Machine-learning estimates, not calculations

We ran ML-predicted r2SCAN+rVV10 on P4/mmm CoPt(100) on Pmmn RuB2(100) and found that its work of separation is 3.75 J/m².

We ran ML-predicted r2SCAN+rVV10 on Cmcm YSi(010) on Fm-3m Pd(100) and found that its work of separation is 3.71 J/m².

We ran ML-predicted r2SCAN+rVV10 on Imma SiB3(100) on F-43m GaSb(110) and found that its work of separation is 2.16 J/m².

When Ni3Sn4(20-1) [C2/m] grown on Sn(101) [I41/amd] is calculated with ML-predicted r2SCAN+rVV10, the work of separation is 1.94 J/m².

When Ni(111) [Fm-3m] grown on ZrB12(111) [Fm-3m] is calculated with ML-predicted r2SCAN+rVV10, the work of separation is 5.31 J/m².

We ran ML-predicted r2SCAN+rVV10 on Fe3Al(100) [Fm-3m] grown on Fe(100) [Im-3m] and found that its work of separation is 6.46 J/m².

When Fm-3m SrSe(100) on R-3m SnSb2Te4(0001) is calculated with ML-predicted r2SCAN+rVV10, the work of separation is 0.33 J/m².

We ran ML-predicted r2SCAN+rVV10 on MoSi2(001) [I4/mmm] grown on Ag2BaSnSe4(001) [I222] (remark: this method failed a lab check: work of separation) and found that its work of separation is 1.08 J/m².

When Cr3C(001) [Pnma] grown on Co(100) [Fm-3m] is calculated with ML-predicted r2SCAN+rVV10, the work of separation is 5.42 J/m².

We ran ML-predicted r2SCAN+rVV10 on BaSb2O6(11-20) [P-31m] grown on LiRhO2(10-14) [R-3m] and found that its work of separation is 2.06 J/m².

We ran ML-predicted r2SCAN+rVV10 on MoGe2(001) [Pnma] grown on KPrTe2(0001) [R-3m] (remark: this method failed a lab check: work of separation) and found that its work of separation is 0.51 J/m².

We ran ML-predicted r2SCAN+rVV10 on Pnma Pt3Ge2(001) on P4/nmm Bi2OS2(001) (remark: this method failed a lab check: work of separation) and found that its work of separation is 0.46 J/m².